Learned estimates of DFT results for known or invented materials.

[ML-r²SCAN] Rb5InPb8 (R-3m): electron-polaron binding energy Eb = 2 meV
[ML-r²SCAN] ZrOSe (P4/nmm, no. 129): electron-polaron binding energy Eb = 33 meV